| compound | space group | method | plasma frequency [eV] |
|---|---|---|---|
| BaInZn₂Ga | Imm2, no. 44 | ML-DFT-r2SCAN | 5.15 |